ML-DFT (r2SCAN) gives a neutral vacancy on the aluminum sublattice in Al₄Au₂Ni₁₃Ta (P4/mmm, tetragonal) (aluminum-rich environment) a formation energy of 3.22 eV.
ML-r2SCAN+rVV10 gives the tetragonal Fe₂B(001)/Lu₅Ge₃(0001) [P6₃/mcm] interface (remark: this method failed a lab check) a work of separation of 3.63 J/m².
ML-DFT (r2SCAN) predicts that amorphous Ga94Zn6 oxide (remark: a learned potential made the glass) has a static dielectric constant of 11.3.
ML-hybrid DFT (HSE06) predicts that a silicon substitutional on vanadium in lanthanum vanadate (C2/c, monoclinic) (remark: further charges may be stable) has a transition level above valence band (0/-1) of 0.98 eV.